Estimated by a model fitted to DFT

[surrogate r2SCAN+rVV10] Fm-3m Pt(111) on I4/mmm SrO2(001) (remark: this method failed a lab check: work of separation): work of separation (WoS) = 0.84 J m-2
[surrogate r2SCAN+rVV10] ytterbium disilicide (11-21)/Cu3Sn(001) stack: work of separation (WoS) = 1.78 J m-2
[surrogate r2SCAN+rVV10] TiRe(100)/ditungsten carbide (101) stack: work of separation (WoS) = 6.76 J m-2
[surrogate r2SCAN+rVV10] V8N(110)/orthorhombic barium titanate (100) stack (remark: this method failed a lab check: work of separation): work of separation (WoS) = 2.95 J m-2
[surrogate r2SCAN+rVV10] Gd2BiO2(101)/Ni3Sn4(20-1) stack: work of separation (WoS) = 1.61 J m-2
[surrogate r2SCAN+rVV10] Os(0001) on CoSi2(110) (fluorite structure) (remark: this method has passed no lab check, and failed one on pairs that react): interfacial cleavage energy = 4.51 J m-2
[surrogate r2SCAN+rVV10] R3m InSe(0001) on C2/c ZnSiO3(100): work of separation (WoS) = 0.43 J m-2
[surrogate r2SCAN+rVV10] scandium fluoride (110)/RuIn3(101) stack: work of separation (WoS) = 0.46 J m-2
[surrogate r2SCAN+rVV10] chromium aluminum carbide (10-10)/antimony(0001) stack: work of separation (WoS) = 0.86 J m-2
[surrogate r2SCAN+rVV10] tantalum hemicarbide (01-11)/MnIr(112) stack: work of separation (WoS) = 4.01 J m-2
[surrogate r2SCAN+rVV10] nickel subsulfide (10-11)/potassium chloride (100) stack (remark: this method failed a lab check: work of separation): work of separation (WoS) = 0.32 J m-2
[surrogate r2SCAN+rVV10] indium monotelluride (111)/Gd2BiO2(103) stack: work of separation (WoS) = 0.74 J m-2
[surrogate r2SCAN+rVV10] MgAg(111)/NdHg(111) stack: work of separation (WoS) = 1.86 J m-2
[surrogate r2SCAN+rVV10] TiGa3(101)/diyttrium carbide (0001) stack: work of separation (WoS) = 2.51 J m-2
[surrogate r2SCAN+rVV10] C2/c Y2MoO6(010) on P21/m HfSe3(001): work of separation (WoS) = 0.32 J m-2
[surrogate r2SCAN+rVV10] P4/mmm CoPt(101) on P-3m1 ZrTe2(0001): work of separation (WoS) = 1.03 J m-2